Predictions of a model fitted to DFT for known or invented materials (not simulated directly)

Formula & Space group & Case & Theory & Remark & Result \\
\hline
Ba2ZrS4(001) contacted by Ni(100) & - & - & ML-r2SCAN+rVV10 with HSE06 band edges & this method failed a lab check & Ec − EF at the interface -0.84 eV \\
amorphous Y52Ta27Si21 oxynitride with 36% N & - & - & ML-r2SCAN+rVV10 & a learned potential made the glass & mass density (ρ) 6.01 g/cm^3 \\
amorphous SiO2/HfO2 stack with an oxide layer whose cations are 50% carbon and 50% niobium at a combined areal density of 10.9×10¹⁴ cm⁻² & - & - & ML-r2SCAN & a learned potential made the glass; this method failed a lab check; the HfO2 is largely crystalline & Vth shift -0.351 V \\
ScAsO4 (scandium arsenate) & P2/c & antisite Sc on the As sublattice & ML-HSE06 & further charges may be stable & (0/−) thermodynamic transition level above the valence band edge 0.94 eV \\
SnTb3N & Pm-3m & - & ML-r2SCAN & without LO-TO splitting & highest Γ-point phonon frequency 403 cm-1 \\
amorphous Bi33S33Te34 & - & - & ML-r2SCAN & a learned potential made the glass & static relative permittivity εr 32.8 \\
Sn2Au2Pd & C2/c & - & ML-r2SCAN & - & estimated band gap 0.00 eV \\
ZrTiIn8Cu9W & P4/mmm & - & ML-r2SCAN & - & estimated band gap 0.00 eV \\
interface of β-Al0.25In0.5Ga1.25O3 with β-AlIn0.25Ga0.75O3 grown on β-AlGaO3(−201) & - & - & an ML model of a dielectric-dependent hybrid+SOC & this method failed a lab check & ΔEv (β-Al0.25In0.5Ga1.25O3 relative to β-AlIn0.25Ga0.75O3) 0.46 eV \\
TiN(001)/LaAlO3(10−14) & - & - & ML-r2SCAN+rVV10 with HSE06 band edges & - & Ec − EF at the interface 0.77 eV \\
Ti5Sn3 on BeTe(110) & - & - & ML-r2SCAN & - & interfacial energy per unit area (γ_int) 0.44 J/m^2 \\
Zr3SrO7 & P2_1/m & (001) surface, from the bulk band edges & ML-HSE06 & - & ionization potential (IP) 7.04 eV \\